Machine-learning estimates, not calculations

With surrogate HSE06, we obtain for an antimony–vacancy defect pair (Sb_Si–V_Si) in β-Si3N4 (remark: shallow levels aren't counted) a transition level above valence band (0/-1) of 1.27 eV.
Calculations on diffusion of interstitial copper in BAs (space group F-43m) (zinc-blende, q = -1) with ML-r²SCAN yield a migration barrier of 1.15 eV.
With ML-predicted HSE06, we obtain for Ge on Zn's site next to interstitial Be in InGaZnO4 (space group P2/m) (an ordered alloy) a binding energy (positive if they attract) (between neutral defects) of -0.74 eV.
Calculations on diffusion of interstitial tin in Si2N2O (space group Cmc2_1) (orthorhombic, q = +4) with ML-estimated r²SCAN yield a migration barrier of 1.52 eV.
Calculations on a carbon–oxygen defect pair (C_i–O_i) in zinc-blende InP (space group F-43m) with ML-HSE06 yield a binding energy (positive if they attract) (Fermi level at mid-gap) of 0.9 eV.
With ML-estimated HSE06, we obtain for an iodine–carbon defect pair (I_Se–C_i) in 2H-WSe2 a binding energy (positive if they attract) (I_Se(+1) + C_i(+1) → I_Se–C_i(+2)) of -0.46 eV.
With surrogate HSE06, we obtain for Ag on Si's site next to interstitial F in diamond cubic Si (space group Fd-3m) a binding energy (positive if they attract) (Ag_Si(0) + F_i(+1) → Ag_Si–F_i(+1)) of 0.76 eV.
With estimated HSE06, we obtain for a strontium–carbon defect pair (Sr_Ge–C_i) in rutile GeO2 (space group P4_2/mnm) a binding energy (positive if they attract) (between neutral defects) of 5.04 eV.
With ML-estimated HSE06, we obtain for a carbon–yttrium defect pair (C_Ga–Y_Ga) in wurtzite GaN (space group P6_3mc) a binding energy (positive if they attract) (C_Ga(+1) + Y_Ga(0) + e⁻ → C_Ga–Y_Ga(0)) of 0.75 eV.
Calculations on a tungsten–zirconium defect pair (W_Hf–Zr_Hf) in HfO2 (space group Pca2_1) with ML-HSE06 (remark: shallow levels aren't counted) yield a transition level above valence band (0/-1) of 4.83 eV.
With ML-predicted HSE06, we obtain for a boron–tantalum defect pair (B_Al–Ta_Al) in wurtzite AlN (space group P6_3mc) a binding energy (positive if they attract) (B_Al(0) + Ta_Al(-1) → B_Al–Ta_Al(-1)) of 0.73 eV.
Calculations on a lanthanum–potassium defect pair (La_Mo–K_i) in molybdenite (MoS2) (space group P6_3/mmc) with ML-HSE06 yield a binding energy (positive if they attract) (La_Mo(-1) + K_i(+1) → La_Mo–K_i(0)) of 0.45 eV.
Calculations on a tantalum–vacancy defect pair (Ta_Zn–V_O) in wurtzite ZnO with ML-predicted HSE06 yield a binding energy (positive if they attract) (Fermi level at mid-gap) of -0.79 eV.
Calculations on S migration by the vacancy mechanism in SiC (space group P63mc) (4H, on C's site, paired with a vacancy of C, charge 0) with ML-r²SCAN yield a migration barrier of 4.06 eV.
Calculations on a bismuth–fluorine defect pair (Bi_C–F_C) in cubic diamond (C) with ML-HSE06 (remark: shallow levels aren't counted) yield a transition level above valence band (0/-1) of 3.52 eV.
With ML-HSE06, we obtain for a copper–copper defect pair (Cu_i–Cu_i) in low quartz (SiO2) (remark: shallow levels aren't counted) a transition level below conduction band (+2/0) of 3.67 eV.